Estimates, from a fitted model

# ML-estimated lattice parameter c [Å]; ML-estimated average volume per atom [Å³ per atom]; ML-estimated thermal conductivity [W/(cm K)]
La1 Li1 Sb2 (No. 129) | 11.42 26 0.155
Cu1.17Co1.83WO6 (No. 148) | 11.67 10.7 0.0291
Ag5 Bi1 I8 (No. 119) | 14.08 34 0.00191
Fe1 Ge1 H1 La1 (No. 129) | 7.09 16.7 0.0294
Bi1 O1 Sb1 Sr4 (No. 107) | 18.44 31 0.0090
GdMg2Ca9 (P63/mmc) | 11.12 39 0.169
Ba1.55Sr0.15Ca0.05La1.25Cu3O7.1 (P4/mmm) | 11.72 13.4 0.063
As1 Ba1 Cs1 (No. 129) | 10.19 41 0.0066
Zn0.57Cd0.43Se (No. 119) | 17.04 25 0.0349
NdCo0.9Fe0.1O3 (No. 167) | 14.56 10.9 0.0402
Cl6 Cr1 Si1 (No. 166) | 18.02 26 0.0113
K2 Pt1 (No. 194) | 7.32 31 0.0203
Ba3NiP2O9 (P-3m1) | 10.10 13.8 0.0281
Be2 Bi2 Sm1 (No. 164) | 7.04 23 0.058
Ag1 Ru1 Sb1 (No. 129) | 7.94 18.0 0.136
Sb4O3 (R-3m) | 29.41 19.6 0.0160
Mn0.93Cu1.0152Ni0.0648As0.99 (No. 129) | 6.39 14.9 0.0400
Ge2 Zn2 Zr1 (No. 139) | 9.69 17.2 0.170
S2 Tl1 Y1 (No. 166) | 23.86 26 0.0150
C6 Co1 N6 S3 (No. 162) | 7.37 18.2 0.0261
CeSn2CO2 (I4/mmm) | 11.82 18.5 0.089
P7 Pr2 Ru12 (No. 174) | 3.545 14.6 0.110
Li2In5 (P4/mbm) | 4.998 22 0.67
Be4 Br6 O19 (No. 143) | 5.98 13.8 0.0285
B2 H8 Zn1 (No. 102) | 6.53 10.2 0.0282
Ag1 K1 O2 (No. 131) | 6.35 16.7 0.0400
Sb4 Sc1 (No. 87) | 6.04 27 0.123
Hf1 Ho1 N1 (No. 139) | 11.91 17.2 0.158
Pt0.23Ru0.77 (No. 194) | 4.797 13.9 0.67
Ir0.9Sn0.1O2 (P42/mnm) | 4.015 10.8 0.67
C2 F6 Fe1 O6 S2 (No. 148) | 15.81 13.9 0.0185
Co1.5Fe0.5O (No. 140) | 6.83 10.4 0.111